Values estimated by a neural network for possibly hypothetical materials:

Task: estimate the ML-r2SCAN result for Zn5Rh4Co in P4/mmm.
Answer: spin polarisation of current 18 %

Q: What does ML-r2SCAN+rVV10 give for PuNp2K2Se6 in C2/m?
A: The spin polarisation of current is 100 %.

Q: What does ML-r2SCAN give for Ca2Co3As in R-3m?
A: The spin polarisation of current is 44 %.

Q: What does ML-r2SCAN give for CuInLaGeF2 in R-3m?
A: The spin polarisation of current is -1 %.

Task: estimate the ML-r2SCAN result for Ho6V3Cr2Co4 in C2/m (remark: 4f moments left out).
Answer: spin polarisation of current 3 %

Task: estimate the ML-r2SCAN result for ZrRuAuIn in P4mm.
Answer: spin polarisation of current 10 %

Task: estimate the ML-r2SCAN+rVV10 result for Cr6SbSe5 in P-62m.
Answer: spin polarisation of current 90 %

Q: What does ML-r2SCAN give for Ni5As4 in Cmc2_1?
A: The spin polarisation of current is 16 %.

Task: estimate the ML-r2SCAN result for Y2CrZnGe2O2 in P-4m2.
Answer: spin polarisation of current 20 %

Task: estimate the ML-r2SCAN result for ZrFeCo5Si2B in P2.
Answer: spin polarisation of current 45 %

Task: estimate the ML-r2SCAN result for ZrMn3Sb2 in C2/m.
Answer: spin polarisation of current 5 %

Task: estimate the ML-r2SCAN result for IrCa6Ba2 in Fm-3m.
Answer: spin polarisation of current -9 %

Task: estimate the ML-r2SCAN result for Gd4MgZn5 in P4/mmm.
Answer: spin polarisation of current -12 %

Task: estimate the ML-r2SCAN result for Cu5PtY6 in Cmmm.
Answer: spin polarisation of current -5 %

Task: estimate the ML-r2SCAN result for Pd5Ni5Ti2 in C2/m.
Answer: spin polarisation of current 17 %

Task: estimate the ML-r2SCAN result for SnNi4U in P-42_1m.
Answer: spin polarisation of current -25 %

Task: estimate the ML-r2SCAN result for Ni20Y6P13 in P-6.
Answer: spin polarisation of current 9 %

Task: estimate the ML-r2SCAN result for Ni6Zn4La3Ca23 in P2/m.
Answer: spin polarisation of current -4 %

Task: estimate the ML-r2SCAN result for Ba9TiV2P6 in C2.
Answer: spin polarisation of current 26 %

Task: estimate the ML-r2SCAN result for V2Rh in P6_3/mmc.
Answer: spin polarisation of current -3 %

Task: estimate the ML-r2SCAN result for IrCo2 in I4/mmm.
Answer: spin polarisation of current 14 %

Task: estimate the ML-r2SCAN result for Ni2MnLa in P4/mmm.
Answer: spin polarisation of current 11 %

Task: estimate the ML-r2SCAN result for NiPt5 in Cmmm.
Answer: spin polarisation of current 1 %

Task: estimate the ML-r2SCAN result for Sc12Al2SiRu in P3m1.
Answer: spin polarisation of current 3 %

Q: What does ML-r2SCAN give for Ni4Rh4Ga in I4/mmm?
A: The spin polarisation of current is 34 %.

Q: What does ML-r2SCAN give for RePtFe4 in P4/mmm?
A: The spin polarisation of current is 28 %.

Q: What does ML-r2SCAN give for Ni4MgNd in F-43m (remark: 4f moments left out)?
A: The spin polarisation of current is -11 %.

Q: What does ML-r2SCAN give for BiCo6Y12 in Im-3?
A: The spin polarisation of current is 16 %.

Q: What does ML-r2SCAN+U give for MnRhAsO6 in P-31c?
A: The spin polarisation of current is 100 %.

Q: What does ML-r2SCAN give for Ir4Fe3Cr in P4/mmm?
A: The spin polarisation of current is 3 %.

Task: estimate the ML-r2SCAN result for IrSn4Ga4ZnSr2 in F-43m.
Answer: spin polarisation of current 4 %

Task: estimate the ML-r2SCAN result for ZnIr7 in Fm-3m.
Answer: spin polarisation of current 0 %